Every entry in this file is a machine-learned estimate of what the listed functional would return, not a calculated or measured result. Some random noise has been added.

Modelling the Sc interstitial at the interface between Bi and Ge(001) (remark: an idealized interface) with ML-predicted r2SCAN, one finds that the best-site segregation energy is -0.9 eV.
Note that the ML-predicted r2SCAN minimum segregation energy (interface minus semiconductor interior, at the most favourable site) for an interstitial F atom at the interface of Si(001) with an overlayer of YNi (remark: an idealized interface) is -2.34 eV.
Result for the Na interstitial at the interface of Si(001) with an overlayer of amorphous Lu0.8Ti0.2O1.6 (remark: an idealized interface; a learned potential made the glass), ML-predicted r2SCAN level, segregation energy (best interface site versus semiconductor bulk, negative values favour pile-up): -2.82 eV.
Property: dopant segregation energy (best interface site relative to the semiconductor interior, negative if the interface is preferred); system: the Cu_i defect at the interface that Si(110) forms with CaSi (remark: an idealized interface); ML-predicted r2SCAN value: -0.73 eV.
With the ML-predicted r2SCAN functional, the segregation energy (energy change on moving the dopant from inside the semiconductor to its most stable interface site) for a substitutional S atom in the interfacial region of NbCr2 (relaxed from COD 1524739)/Si(111) (remark: an idealized interface) works out to -2.2 eV.
When Na at an interstitial site immediately neighbouring In occupying one Hf site in polar orthorhombic HfO2 is treated with ML-predicted HSE06, the pair binding strength (energy by which the neutral pair lies below its separate neutral constituents) is 5.4 eV.
Method: ML-predicted r2SCAN; property: interfacial segregation energy; structure: a single Si atom replacing Ge placed at the Yb (fcc)-on-Ge(111) interface (remark: an idealized interface); value: about -0.1 eV.
In ML-predicted HSE06, the neutral-pair binding energy (positive when the pair is more stable than its separate neutral parts) associated with Zr occupying one Sn site directly beside one Na atom in an interstitial position in rutile SnO2 is 0.5 eV.
With the ML-predicted HSE06 functional, the binding energy (separated minus paired, all defects neutral) for substitutional Br on the S site and Sb at a site normally held by S on neighbouring sites in bulk 2H-MoS2 works out to 0.85 eV.
Turning to the La-on-Ge substitution as a nearest neighbour of one Ba atom in place of a host Si atom in SiGe, ordered as zinc blende (the real alloy is random), the ML-predicted HSE06 pair binding strength (energy by which the neutral pair lies below its separate neutral constituents) amounts to about 2.0 eV.
At the ML-predicted HSE06 level, the association energy (energy released on pairing, with all species neutral) for an interstitial Ag atom next to the B-on-Si substitution in Si is 0.8 eV.
The interfacial dopant segregation energy obtained with ML-predicted r2SCAN for one In atom in place of a host Ge atom where Eu meets Ge(001) (remark: an idealized interface) is about -0.55 eV.
In ML-predicted HSE06, the association energy (energy released on pairing, with all species neutral) associated with the Zr_i defect paired with the Al interstitial at nearest-neighbour distance in zinc-blende CdTe is about 1.4 eV.
